Surrogate-model predictions

| Crystal | Functional | Remark | W_sep [J/m²] |
|---|---|---|---|
| Pbcn V2C(111) on F-43m ZnTe(110) | surrogate r²SCAN+rVV10 | this method failed a lab check: work of separation | 1.96 |
| cubic vanadium nitride (100) grown on cubic germanium(100) | surrogate r²SCAN+rVV10 | this method failed a lab check: work of separation | 1.53 |
| P63/mmc NiAs(10-11) on Im-3m Fe(111) | surrogate r²SCAN+rVV10 | - | 3.61 |
| tetragonal TiAlN2(001) [rock salt (100)] grown on rhombohedral Ba3As2O8(0001) | surrogate r²SCAN+rVV10 | this method failed a lab check: work of separation | 0.75 |
| P42/mnm ZnF2(100) on P42/mnm MgSb2O6(100) | surrogate r²SCAN+rVV10 | - | 2.33 |
| hexagonal Ta5N6(10-10) grown on tetragonal Hf3Te2(001) | surrogate r²SCAN+rVV10 | - | 1.2 |
| cubic ScPt(110) grown on hexagonal BaAgSb(10-10) | surrogate r²SCAN+rVV10 | this method failed a lab check: work of separation | 1.17 |
| monoclinic Pd5B2(201) grown on hexagonal ruthenium(0001) | surrogate r²SCAN+rVV10 | - | 3.82 |
| R-3m PtTe(0001) on Pm-3m ScPt(111) | surrogate r²SCAN+rVV10 | - | 1.71 |
| orthorhombic Cu3Sn(100) grown on cubic potassium hexafluorosilicate (111) | surrogate r²SCAN+rVV10 | this method failed a lab check: work of separation | 0.24 |
| silver(001)/calcium titanate (100) interface | surrogate r²SCAN+rVV10 | this method failed a lab check: a work of adhesion's change between two substrates | 0.72 |
| Pnnm Pd2B(110) on P63/mmc Sm(0001) | surrogate r²SCAN+rVV10 | - | 3.07 |